Calculated results with some random noise added

monoclinic HfO2 [P21/c], Lu_Hf-Ti_Hf pair; approximate HSE06; binding energy (positive if they attract) (between neutral defects) 0.27 eV